Rough figures, taken from calculations and perturbed at random

α-quartz SiO2, F on O's site next to a vacancy of O / approximate HSE06 / position of the 0/-1 level above the VBM: 5.31 eV
corundum (Al2O3), La_Al substitutional defect immediately neighbouring Si at a site normally held by Al / approximate HSE06 / +1/-1 ionization level above the VBM: 6.88 eV
monoclinic HfO2 in P21/c, Sn-on-Hf substitution and Ca substituting for Hf on neighbouring sites / approximate HSE06 (remark: the host may rearrange around Ca_Hf–Sn_Hf(0)) / position of the 0/-2 level above the VBM: 0.91 eV
HfZrO4 in Pc, Mg-on-Hf substitution as a nearest neighbour of H at an interstitial site, an ordered alloy / approximate HSE06 (remark: the host may rearrange around Mg_Hf–H_i(+2); a lower state of Mg_Hf–H_i(+2) may be missing; the host may rearrange around Mg_Hf–H_i(+1)) / transition level above valence band (+2/+1): 0.21 eV